Approximate values from a learned model for real and hypothetical materials (not calculations)

Within ML-r2SCAN with HSE06 band edges, Zr on Y's site in Y4C3 (I-43d) (in the growth that favours it most) (remark: further charges may be stable) is found to have a defect formation energy E^f for a mid-gap Fermi level of 0.74 eV.